crystal & method & remark & work of adhesion Wad for rigid separation [J/m2] \\
\hline
crystalline Zr3WC4–HfO2 interface & ML-r2SCAN & a learned potential made the glass & 1.79 \\
HfIr–Al2O3 interface & ML-r2SCAN & a learned potential made the glass & 3.23 \\
Cu3Hf–ZrO2 interface & ML-r2SCAN & a learned potential made the glass & 2.49 \\
TcTi on amorphous ZrO2 & ML-r2SCAN & a learned potential made the glass & 3.64 \\
crystalline Hf3NbN4–SiO2 interface & ML-r2SCAN & a learned potential made the glass & 0.56 \\
Ba3Ag on amorphous ZrO2 & ML-r2SCAN & a learned potential made the glass & 2.77 \\
YTi–Al2O3 interface & ML-r2SCAN & a learned potential made the glass & 3.78 \\
largely disordered BaOs–HfO2 interface, with 2 interfacial O atoms per nm² & ML-r2SCAN & a learned potential made the glass & 2.66 \\
crystalline ZrRh–HfO2 interface, with 7 interfacial O atoms per nm² & ML-r2SCAN & a learned potential made the glass & 3.81 \\
Ir3Ba–Al2O3 interface, with 7 interfacial O atoms per nm² & ML-r2SCAN & a learned potential made the glass & 1.91 \\
Ta3Si on amorphous SiO2 & ML-r2SCAN & a learned potential made the glass & 1.50 \\
largely disordered Lu3Ta–HfO2 interface & ML-r2SCAN & a learned potential made the glass & 4.60 \\
Ba3Ta–Al2O3 interface & ML-r2SCAN & a learned potential made the glass & 2.45 \\
Sr3Al on amorphous Al2O3 & ML-r2SCAN & a learned potential made the glass & 2.47 \\
IrY–Al2O3 interface, with 2 interfacial O atoms per nm² & ML-r2SCAN & a learned potential made the glass & 3.10 \\
ScSi3–Al2O3 interface & ML-r2SCAN & a learned potential made the glass & 1.81 \\
crystalline MoWC2 on amorphous HfO2 with 4.5 O/nm² between them & ML-r2SCAN & a learned potential made the glass & 3.00 \\
largely disordered PtY–ZrO2 interface & ML-r2SCAN & a learned potential made the glass & 4.14 \\
La on amorphous SiO2 & ML-r2SCAN & a learned potential made the glass & 3.04 \\
Ti3Ir on amorphous ZrO2 & ML-r2SCAN & a learned potential made the glass & 4.19 \\
Os3Al–SiO2 interface & ML-r2SCAN & a learned potential made the glass & 1.02 \\
AuAl–HfSiO4 interface & ML-r2SCAN & a learned potential made the glass & 1.14 \\
HfNb on amorphous Al2O3 & ML-r2SCAN & a learned potential made the glass & 3.61 \\
RuY–Al2O3 interface & ML-r2SCAN & a learned potential made the glass & 2.77 \\
crystalline Cr3Ta on amorphous HfO2 with 2 O/nm² between them & ML-r2SCAN & a learned potential made the glass & 3.26 \\
largely disordered LaMg–ZrO2 interface & ML-r2SCAN & a learned potential made the glass & 3.70 \\
crystalline Zr3Hf–ZrO2 interface & ML-r2SCAN & a learned potential made the glass & 4.42 \\
Bi3Ca on amorphous ZrO2 & ML-r2SCAN & a learned potential made the glass & 1.45 \\
crystalline TaVN2–ZrO2 interface, with 4.5 interfacial O atoms per nm² & ML-r2SCAN & a learned potential made the glass & 4.34 \\
largely disordered TiZr on amorphous Al2O3 with 7 O/nm² between them & ML-r2SCAN & a learned potential made the glass & 2.63 \\
Pb3Al–HfO2 interface & ML-r2SCAN & a learned potential made the glass & 0.76 \\
InNi–ZrO2 interface & ML-r2SCAN & a learned potential made the glass & 0.49 \\